# Neural-network predictions (not calculations)

Task: estimate the ML-r2SCAN+rVV10 shifted to the HSE06 gap result for BaBiCsTe3 [Pm].
Answer: birefringence in the long-wavelength limit 0.36

Task: estimate the ML-r2SCAN+rVV10 result for GeSb2Se3Te3 [Fm-3].
Answer: Fermi-surface rms average of v_F 3.23 ×10⁵ m/s

Q: What does ML-r2SCAN+rVV10 give for Ca3MnTe4 [R3m]?
A: The saturation magnetization is 0.001 T.

Q: What does ML-r²SCAN give for CaBi(HfO3)2 [R-3]?
A: The vibrational contribution to the free energy at 1000 K is -275 meV per atom.

Q: What does ML-r²SCAN give for Hf4Os3Re [Im-3m]?
A: The magnetic moment per atom is 0.000 μB per atom.

Q: What does ML-r2SCAN+rVV10 give for In3Te3Tl [Pnnm] (calculated at 300 K)?
A: The phonon frequency below which 50% of the heat is carried is 19.3 cm-1.

Q: What does ML-r²SCAN give for Rh9Ru2Sn [C2/m]?
A: The T_Debye is 464 K.

Q: What does ML-r2SCAN+rVV10 shifted to the HSE06 gap give for Tl3Ac2HgS6 [C2/m]?
A: The Δn at 589 nm is 0.194.